# Output of a DFT surrogate (not calculations)

Q: What does ML-r²SCAN, without spin-orbit coupling, over all directions give for YScIr2O7 in P-1?
A: The CBM effective mass is 3 m0.

Task: estimate the ML-r²SCAN+rVV10 result for CrZn₃Sb₄ in Pc.
Answer: predicted bandgap 0.0 eV

Task: estimate the ML-r2SCAN result for the crystalline YZrN₂/amorphous HfSiO₄ interface (remark: a learned potential made the glass; this method failed a lab check).
Answer: effective metal work function 3.6 eV

Q: What does ML-r²SCAN with HSE06 band edges give for LaSn₃ in contact with CdS(101̄0) (remark: this method failed a lab check)?
A: The Ec − EF at the interface is -0.1 eV.

Q: What does ML-r2SCAN give for the (10-11) surface of Y5Hg3 in P63/mcm?
A: The vacuum work function is 3.2 eV.

Q: What does ML-r²SCAN+rVV10 with HSE06 band edges give for cubic CdS(110) with a cubic NaCl(110) overlayer?
A: The Ev(NaCl) - Ev(CdS) is -2.0 eV.

Q: What does ML-RPBE give for the (0001) surface of ScTl in P6/mmm?
A: The RPBE Ead(CO) is -1.9 eV.

Task: estimate the ML-r2SCAN result for Ba in contact with AlN(0001̄).
Answer: γ_int 1.5 J/m2